formula  symmetry  method  remark  result
GaAs1−xSbx (x = 0.25)/In0.375Al0.375Ga0.25P heterostructure, coherently strained to (001)-oriented GaAs  -  ML-HSE06+SOC  this method failed a lab check  VBO (GaAs0.75Sb0.25 − In0.375Al0.375Ga0.25P) 1.06 eV
Ge/Si1−xGex (x = 0.03125) heterostructure, coherently strained to (001)-oriented Si0.25Ge0.75  -  ML-HSE06+SOC  this method failed a lab check  CBO (Si0.96875Ge0.03125 − Ge) -0.71 eV
NbSe2–MoSi2N4 monolayer interface  -  ML-r2SCAN+rVV10  -  work per unit area to rigidly separate the interface 0.30 J/m^2
orthorhombic V3B4(001) on a tetragonal Cu2CdGeSe4(001) substrate  -  ML-r2SCAN+rVV10 with HSE06 band edges  this method failed a lab check  ΦBn 0.24 eV
a-(B2O3)0.852(GeO2)0.148  -  ML-r2SCAN+rVV10  a learned potential made the glass  E-modulus 31.2 GPa
a-(WO3)0.632(Ta2O5)0.29(PbO)0.077  -  ML-r²SCAN  a learned potential made the glass  total dielectric constant (electronic + ionic) 14.6
AlMgRbP2  P2/c, #13  ML-r2SCAN+rVV10  -  me* 0.45 mₑ
Co2Al2Na2O7  P-3m1, #164  ML-r²SCAN  -  clamped-ion dielectric permittivity ε(∞) 4.24